crystal  symmetry  case  theory  remark  result
monoclinic Nb2CoSr3O9  C2/m, #12  (31-1) slab  ML-RPBE  -  adsorption energy of H by RPBE 0.20 eV
monoclinic HgMg2Se3  Cc, #9  Zn_Mg, Δμ at the growth limit of lowest defect ΔH_f  ML-r2SCAN+rVV10 with HSE06 band edges  further charges may be stable  formation energy with Fermi level in mid gap 0.01 eV
cubic Mo2SnO8  P2_13, #198  -  ML-r²SCAN  -  static permittivity 7.9
ScAlCO (01-12)/monoclinic BiVO4 (11-1) junction, coincidence cell 2  -  -  ML-r2SCAN+rVV10 with HSE06 band edges  -  valence offset (film less substrate) 2.90 eV